Crystal  Space group  Method  Shear modulus [GPa]
SnCaAu4  Imm2  ML-r2SCAN  19.7
CaMg2Se3  Immm  ML-r2SCAN  38.6
TiRhGa6  P4/mmm  ML-r2SCAN+rVV10  43.5
EuBr3 (europium(III) bromide)  P21/m  ML-r2SCAN+rVV10  12.2
CuMnAsO4  Cmcm  ML-r2SCAN+U  42.3
Ac2Te3  R-3c  ML-r2SCAN  10.4
SrSc2ReSb  P4/nmm  ML-r2SCAN  36.0
Sr2GeO3  C2/c  ML-r2SCAN+rVV10  38.9
Ti2In2Ni9Sn3Rh  I-4m2  ML-r2SCAN  52
Zr2AgIn8  P4/mmm  ML-r2SCAN  22.5
SrSiSb2  Pnnm  ML-r2SCAN+rVV10  20.7
Sr2Mg3Rh2  C2/m  ML-PBEsol  23.1
Ti6Ga3Al  P21/m  ML-r2SCAN  65
LuSi2  I41/amd  ML-PBEsol  33.0
NiAuZn4  C2/m  ML-r2SCAN  34.4
Pd2Se  P-3m1  ML-PBEsol  29.2
Ho3CSb  Cmmm  ML-r2SCAN  54
SrMoN3  P1  ML-r2SCAN  50
Ce4Hf6Se5N10  Cmcm  ML-r2SCAN  64
Co5Zn  P-6m2  ML-r2SCAN  80
Rb6Li3BeV3O13  C2/c  ML-r2SCAN+rVV10  19.6
La2NiSc2  Immm  ML-r2SCAN  17.6
ordered FeGa0.8Al0.2  Pmma  ML-r2SCAN  69
Cr4Hf5GeO18  P1  ML-r2SCAN+U  106